Approximate values from a learned model for possibly hypothetical materials (not first-principles results).

According to ML-r²SCAN, tetragonal ScIn₈ intermetallic (space group I4/mmm) has a plasma energy of 5.66 eV. According to ML-r²SCAN+rVV10, Ba20Al3ZnSi3Ni (space group P3m1) has a plasma energy of 0.99 eV. According to ML-r²SCAN, tetragonal VCo₃Pt₁₂ intermetallic (space group P4/mmm) has a plasma energy of 4.19 eV. According to ML-r²SCAN, Sr2Y10Cu3SbRu4Au6 (space group P-4m2) has a plasma energy of 2.95 eV. At the ML-r²SCAN level, trigonal Ca₂Ag₃Al₅ intermetallic (space group P3) shows a plasma energy of 3.74 eV. At the ML-r²SCAN level, tetragonal Mn₂CoGa intermetallic (space group P4/nmm) shows a plasma energy of 3.08 eV. At the ML-r²SCAN level, orthorhombic CaAg₉Au₁₇ intermetallic (space group Imm2) shows a plasma energy of 5.74 eV. According to ML-r²SCAN, hexagonal Ti₂IrPdAl₂ intermetallic (space group P-6m2) has a plasma energy of 3.57 eV. At the ML-r²SCAN level, tetragonal YPd₆Ga intermetallic (space group P4/mmm) shows a plasma energy of 3.90 eV. At the ML-r²SCAN level, Zr3Ta3O (space group Fd-3m) shows a plasma energy of 2.30 eV. At the ML-r²SCAN level, SrY2TiO (space group P4/mmm) shows a plasma energy of 1.89 eV. At the ML-r²SCAN level, Y3ScSn2C (space group Immm) shows a ħω_p (r²SCAN) of 1.02 eV. At the ML-r²SCAN level, Ge3RhCo2Ga3 (space group P-62m) shows a plasma energy of 3.77 eV. According to ML-r²SCAN, tetragonal Ti₅Ga₁₁ intermetallic (space group P4mm) has a plasma energy of 3.23 eV. At the ML-r²SCAN level, tetragonal La₄YTi₄N₁₀ (lanthanum yttrium titanium nitride) (space group I-4) shows a plasma energy of 1.63 eV. According to ML-r²SCAN, tetragonal Ni₅AuZn₄ intermetallic (space group P4/mmm) has a plasma energy of 5.41 eV. According to ML-r²SCAN, orthorhombic SnGa intermetallic (space group Cmcm) has a plasma energy of 8.81 eV. According to ML-r²SCAN, monoclinic ErTi₄Fe₂Co₂C₃ (space group C2) has a plasma energy of 1.63 eV. According to ML-r²SCAN+rVV10, monoclinic Sc₂Cd₃SnAs₃ (scandium cadmium tin arsenide) (space group Pm) has a plasma energy of 3.05 eV. According to ML-r²SCAN, Pd2AgAu5 (space group Pbam) has a plasma energy of 6.09 eV. According to ML-r²SCAN, PtMgAl (space group Cmcm) has a plasma energy of 5.96 eV. At the ML-r²SCAN level, tetragonal GaAs₂S (space group I-42m) shows a plasma energy of 3.61 eV. According to ML-r²SCAN+rVV10, Dy3CO (space group Pm-3m) has a plasma energy of 4.32 eV. According to ML-r²SCAN, hexagonal ordered Sc₅Si₁.₂₅Ge₈.₇₅Rh₄ (space group P-62m) has a plasma energy of 2.33 eV.